Surrogate-model predictions for real and hypothetical materials.

According to ML-r2SCAN, Sc2Rh5Ga (space group Pbam) has a color coordinate L* of 77.5.

According to ML-r2SCAN+rVV10, Co2CrRh3S8 (space group Pnna) has a ΔE to next CB (same spin) of 0.02 eV.

At the ML-r2SCAN+rVV10 level, layered double perovskite Cs4CdSb2Cl12 shows an inverse volume compressibility of 20 GPa.

At the ML-r2SCAN level, Ba5LaMg6AgPd3 (space group Pmm2) shows a solar absorptivity of the opaque material of 38.0 %.